Task: estimate the ML-DFT-r2SCAN result for a neutral Cr vacancy in Ta2Cr2O3 (C2/m) (Cr-rich).
Answer: E_f 1.14 eV

Q: What does ML-DFT-r2SCAN give for the cubic perovskite rubidium tantalate(110) surface?
A: The surface energy per unit area is 1.00 J m-2.

Task: estimate the ML-r²SCAN+rVV10 result for Tl₂In₃GaI₆ (P31m).
Answer: enthalpy of formation -0.50 eV atom⁻¹

Task: estimate the ML-r²SCAN+U result for Tl5Mn2AlF12 (P-1) (remark: without LO-TO splitting).
Answer: highest optical phonon frequency at Γ 573 cm-1